Estimated by a model fitted to DFT

At the surrogate HSE06 level, the C_O-Lu_Hf pair in ferroelectric orthorhombic HfO2 shows a fixed-charge binding energy for C_O(0) + Lu_Hf(-1) → C_O–Lu_Hf(-1) of 0.11 eV.